Rough figures, taken from calculations and perturbed at random.

In the approximate HSE06 description of the Ca_Y-Va_Y complex in C-type Y2O3, the metastable (2-/3-) charge transition level below the CBM is about 3.5 eV.
The short answer is that the approximate HSE06 binding energy of the complex (energy released on pairing) for neutral pair from neutral constituents for Li on Ga's site next to Zr on Ga's site in β-Ga2O3 (C2/m) is 3.73 eV.
[approximate HSE06] The (3+/2+) charge transition level above the VBM for Ba on Hf's site next to interstitial Cu in monoclinic HfO2 (P21/c) (remark: Ba_Hf–Cu_i(+3) may not be converged; the host may rearrange around Ba_Hf–Cu_i(+3)) is 0.57 eV.
Going by approximate r²SCAN, the bulk-to-interface segregation energy ΔE_seg (Si0.5Ge0.5 bulk reference) for substitutional Tl on Ge or Si sites at the Si0.5Ge0.5/Ge(001) interface (areal density 0.78 × 10¹⁴ cm⁻²) (remark: the alloy is an ordered stand-in) should be about -0.2 eV.
When Sb incorporated on Ge or Si sites at the boundary between the Si0.75Ge0.25 layer and the underlying Si(001) (areal density 1.69 × 10¹⁴ cm⁻²) (remark: the alloy is an ordered stand-in) is treated with approximate r²SCAN, the transfer energy from bulk Si to bulk Si0.75Ge0.25 is 0.03 eV.
The short answer is that the approximate r²SCAN+rVV10 interface separation energy for Fm-3m MnO(100) on I-42d AgAlSe2(101) is about 1.23 J/m^2.
The migration energy along [0 1 0] obtained with approximate HSE06 for interstitial antimony (Sb_i) diffusion in orthorhombic YF3 (triply positive) is 1.1 eV.
Result for Mg in place of Al, Ga or In at the interface of In0.5Al0.5P on In0.5Ga0.5P(001) (1.55×10¹⁴ per cm²), approximate r²SCAN level, dopant energy on the In sublattice deep inside In0.5Ga0.5P, relative to the primary interface site: about 0.06 eV.
